Values estimated by a neural network for materials that may not exist (not simulated directly).

Compound & Theory & Remark & Electron barrier [eV] \\
\hline
film of Ti₀.₉Ba₀.₁O₁.₆₃N₀.₁₈ on 3C-SiC & ML-r²SCAN with hybrid band edges & a learned potential made the glass; this method failed a lab check & 0.83 \\
film of dinitrogen pentoxide on 4H-SiC & ML-r²SCAN with hybrid band edges & a learned potential made the glass; this method failed a lab check & 2.10 \\
film of Si₀.₉Ga₀.₁O₁.₉₅ on ML tungsten disulfide & ML-r²SCAN with hybrid band edges & a learned potential made the glass; this method failed a lab check & 2.29 \\
film of Sm₀.₇Ta₀.₃O₁.₅₄N₀.₁₇ on gallium nitride & ML-r²SCAN with hybrid band edges & a learned potential made the glass; this method failed a lab check; 4f levels left out & 1.47 \\
amorphous Tm0.8La0.2O1.5 on InAs & ML-r²SCAN with hybrid band edges & a learned potential made the glass; this method failed a lab check; 4f levels left out & 3.25 \\
film of Hf₀.₆Si₀.₄O₁.₇₁N₀.₁₉ on ML tungsten diselenide & ML-r²SCAN with hybrid band edges & a learned potential made the glass; this method failed a lab check & 1.53 \\
film of hafnium oxide on germanium & ML-r²SCAN with hybrid band edges & a learned potential made the glass; this method failed a lab check & 2.70 \\
film of P₂Zr₂O₉ on 4H-SiC & ML-r²SCAN with hybrid band edges & a learned potential made the glass; this method failed a lab check & 2.02 \\
film of B₀.₉Nb₀.₁O₁.₆ on silicon & ML-r²SCAN with hybrid band edges & a learned potential made the glass; this method failed a lab check & 1.95 \\
film of Si₀.₆Zr₀.₄O₁.₂₂N₀.₅₂ on gallium nitride & ML-r²SCAN with hybrid band edges & a learned potential made the glass; this method failed a lab check & 1.98 \\
film of Ga₀.₅Si₀.₅O₁.₀₇N₀.₄₆ on gallium nitride & ML-r²SCAN with hybrid band edges & a learned potential made the glass; this method failed a lab check & 1.72 \\
amorphous Mg0.6Sr0.4O1 on Ga2AsSb & ML-r²SCAN with hybrid band edges & a learned potential made the glass; this method failed a lab check & 1.98 \\
film of La₀.₉Y₀.₁O₁.₅ on silicon & ML-r²SCAN with hybrid band edges & a learned potential made the glass; this method failed a lab check & 1.77 \\
film of beryllium pyrophosphate on 4H-SiC & ML-r²SCAN with hybrid band edges & a learned potential made the glass; this method failed a lab check & 3.73 \\
film of B₀.₇La₀.₃O₁.₅ on 4H-SiC & ML-r²SCAN with hybrid band edges & a learned potential made the glass; this method failed a lab check & 2.16 \\
film of Zr₀.₆Sr₀.₄O₁.₆ on silicon & ML-r²SCAN with hybrid band edges & a learned potential made the glass; this method failed a lab check & 1.47 \\
film of Ta₀.₆Al₀.₄O₂.₁ on indium antimonide & ML-r²SCAN with hybrid band edges & a learned potential made the glass; this method failed a lab check & 2.80 \\
amorphous Ga2O3 on InGaSb2 & ML-r²SCAN with hybrid band edges & a learned potential made the glass; this method failed a lab check & 0.71 \\
film of YO₀.₉₁N₀.₃₉ on ML molybdenum disulfide & ML-r²SCAN with hybrid band edges & a learned potential made the glass; this method failed a lab check & 2.49 \\
amorphous Nd2Ca2O5 on Si & ML-r²SCAN with hybrid band edges & a learned potential made the glass; this method failed a lab check; 4f levels left out & 1.34 \\
film of In₀.₈Dy₀.₂O₁.₅ on gallium nitride & ML-r²SCAN with hybrid band edges & a learned potential made the glass; this method failed a lab check; 4f levels left out & -1.27 \\
film of Sc₀.₆Al₀.₄O₁.₅ on germanium & ML-r²SCAN with hybrid band edges & a learned potential made the glass; this method failed a lab check & 2.86 \\
amorphous Ti0.8Ta0.2O2.1 on monolayer WSe2 & ML-r²SCAN with hybrid band edges & a learned potential made the glass; this method failed a lab check & -0.25 \\
film of terbium(III) oxide on 4H-SiC & ML-r²SCAN with hybrid band edges & a learned potential made the glass; this method failed a lab check; 4f levels left out & -0.34 \\
amorphous B0.7Si0.3O1.65 on 4H-SiC & ML-r²SCAN with hybrid band edges & a learned potential made the glass; this method failed a lab check & 3.70 \\
film of Er₂Zr₂O₇ on ML tungsten disulfide & ML-r²SCAN with hybrid band edges & a learned potential made the glass; this method failed a lab check; 4f levels left out & 2.46 \\
film of Hf₀.₈Sc₀.₂O₁.₉ on germanium & ML-r²SCAN with hybrid band edges & a learned potential made the glass; this method failed a lab check & 2.72 \\
amorphous BScO3 on 4H-SiC & ML-r²SCAN with hybrid band edges & a learned potential made the glass; this method failed a lab check & 1.57 \\
film of Ta₀.₉Y₀.₁O₂.₄ on 4H-SiC & ML-r²SCAN with hybrid band edges & a learned potential made the glass; this method failed a lab check & 0.34 \\
film of Ga₀.₉Al₀.₁O₁.₀₉N₀.₂₇ on 4H-SiC & ML-r²SCAN with hybrid band edges & a learned potential made the glass; this method failed a lab check & -1.07 \\
amorphous Zn0.9Hf0.1O1.1 on GaAs & ML-r²SCAN with hybrid band edges & a learned potential made the glass; this method failed a lab check & -0.27 \\
film of Ta₀.₉B₀.₁O₁.₇₅N₀.₄₄ on 4H-SiC & ML-r²SCAN with hybrid band edges & a learned potential made the glass; this method failed a lab check & -0.02 \\